Surrogate-model predictions

formula; functional; remark; ideal work of separation [J m⁻²]
rhombohedral Bi3Se4(0001) deposited on cubic SiGe(110); estimated r2SCAN+rVV10; this method failed a lab check: work of separation; 1.43
Fm-3m Rh(100) on Fm-3m LiBr(100); estimated r2SCAN+rVV10; this method failed a lab check: work of separation; 0.83
cubic YSe(100) deposited on cubic Ir3Ge7(100); estimated r2SCAN+rVV10; -; 2.01
cubic YPd3(111) deposited on hexagonal Co(0001); estimated r2SCAN+rVV10; -; 3.11
cubic SrHg(100) deposited on hexagonal NbN(10-10); estimated r2SCAN+rVV10; -; 2.21
CrSi2-type TaGe2(10-11) deposited on rhombohedral Fe2O3(01-12); estimated r2SCAN+rVV10; this method failed a lab check: work of separation; 1.64
P-Ti3AlC(100) deposited on cubic GaAs(110); estimated r2SCAN+rVV10; this method failed a lab check: work of separation; 1.88
trigonal SiTe2(01-11) deposited on P-Ti3AlC(100); estimated r2SCAN+rVV10; -; 2.1
tetragonal Co2B(211) deposited on rhombohedral KLaO2(10-14); estimated r2SCAN+rVV10; this method failed a lab check: work of separation; 1.02
WO3(001) covered by Hf(0001); estimated r2SCAN+rVV10; this method failed a lab check: a work of adhesion's change between two substrates; 3.23
Im-3m Fe(111) on Pm-3m HoRh(111); estimated r2SCAN+rVV10; -; 3.7
tetragonal Ta2Ni(211) deposited on L12 Ni3Si(110); estimated r2SCAN+rVV10; -; 5.29